# Properties predicted by machine learning (not first-principles results)

| Crystal | Symmetry | Method | Maximum effective transverse piezoelectric coefficient e_31,f [C/m2] |
|---|---|---|---|
| LaSnSbO6 | P312 | ML-r2SCAN meta-GGA | 0.297 |
| tetragonal Zn4MnS4Se | I-4, no. 82 | ML-r²SCAN+rVV10 and PBEsol+U | 0.109 |
| tetragonal Rb4SrV5O15Br | P4, no. 75 | ML-r2SCAN meta-GGA | 0.314 |
| tetragonal HMoSbO6 | P42nm, no. 102 | ML-r²SCAN and HSE06 | 0.48 |
| tetragonal BiYMo2O8 | I-4, no. 82 | ML-r²SCAN+U and HSE06 | 1.48 |
| rhombohedral Ge2TeSe | R3m, no. 160 | ML-r²SCAN+rVV10 and r²SCAN | 1.25 |
| Ca2SnAsSb | Cmc21 | ML-r²SCAN+rVV10 and r²SCAN | 0.321 |
| Na3Ta3O6(YO3)2 | P31m | ML-r2SCAN meta-GGA | 1.08 |
| tetragonal TmMoO4 | I4122, no. 98 | ML-r²SCAN+U and HSE06 | 0.159 |
| tetragonal silver tungstate (Ag2WO4) | I-42m, no. 121 | ML-r²SCAN+rVV10 and r²SCAN | 0.295 |
| tetragonal LiSr4Si4N8H | P4nc, no. 104 | ML-r2SCAN meta-GGA | 0.084 |
| hexagonal NaGeP | P63mc, no. 186 | ML-r²SCAN+rVV10 and r²SCAN | 0.243 |